Predictions of a model fitted to DFT for materials that may not exist (not calculations).

Calculations on AlAs8In7 (P21/m, monoclinic) with ML-r2SCAN+rVV10 yield an energy of formation of -0.3 eV per atom.

With ML-r2SCAN, we obtain for B3NNa2O4 (Cmc21, orthorhombic) an energy of formation of -2.2 eV per atom.

Calculations on InGa16Fe7Te8 (Pmmm) with ML-r2SCAN yield an energy of formation of -0.1 eV per atom.

Calculations on Al2GaLi3O6 (C2/m, monoclinic) with ML-HSE06 yield an energy of formation of -2.6 eV per atom.

With ML-r2SCAN, we obtain for Pt3Mn3AsBi2 (P2/m) an energy of formation of -0.4 eV per atom.

With ML-r2SCAN+rVV10, we obtain for Al3La9Sb12Y13 (P-62m, hexagonal) an energy of formation of -1.1 eV per atom.

Calculations on AgCa6Ga2 (P42/mnm, tetragonal) with ML-r2SCAN yield an energy of formation of -0.3 eV per atom.

With ML-r2SCAN+U+rVV10, we obtain for Br4Cl2Rb2Re (C2/m, monoclinic) an energy of formation of -1.3 eV per atom.

With ML-r2SCAN+rVV10, we obtain for BClH4Na2 (P4/nbm, tetragonal) an energy of formation of -0.8 eV per atom.

With ML-r2SCAN+rVV10, we obtain for Bi3Cr2Sb8Se20 (R-3m, rhombohedral) an energy of formation of -0.4 eV per atom.

Calculations on CdPb2WF12 (P-3m1) with ML-r2SCAN yield an energy of formation of -2.7 eV per atom.

Calculations on Sr4Ag3Cd (Pmm2) with ML-r2SCAN yield an energy of formation of -0.3 eV per atom.

Calculations on CaO4Se (P6422, hexagonal) with ML-r2SCAN yield an energy of formation of -1.8 eV per atom.

With ML-r2SCAN, we obtain for BiPd9V2 (P4/mmm, tetragonal) an energy of formation of -0.2 eV per atom.

With ML-r2SCAN, we obtain for Ag8Pd16Sm3Sn2Zn4 (I-4m2, tetragonal) an energy of formation of -0.5 eV per atom.

With ML-HSE06, we obtain for Ga3Hf2La2NaO12 (I41/acd, tetragonal) an energy of formation of -2.9 eV per atom.

With ML-r2SCAN+rVV10, we obtain for Al2O6SnZn (P21/c, monoclinic) an energy of formation of -2.5 eV per atom.

Calculations on B2MoNb (Pmc21, orthorhombic) with ML-r2SCAN+rVV10 yield an energy of formation of -0.7 eV per atom.

With ML-r2SCAN, we obtain for Au3Ti4W8 (I4/mmm, tetragonal) an energy of formation of -0.2 eV per atom.

With ML-r2SCAN, we obtain for Sc2SeSi (P4/mmm, tetragonal) an energy of formation of -1.3 eV per atom.

With ML-r2SCAN, we obtain for Al5NpRu6 (Cmmm, orthorhombic) an energy of formation of -0.6 eV per atom.

With ML-r2SCANh, we obtain for Bi2MgNpO8Pa (P1, triclinic) an energy of formation of -2.7 eV per atom.

Calculations on Pt3InN (Pm-3m) with ML-r2SCAN yield an energy of formation of -0.1 eV per atom.

With ML-r2SCAN+rVV10, we obtain for Cr3OY6 (Cmc21, orthorhombic) an energy of formation of -0.5 eV per atom.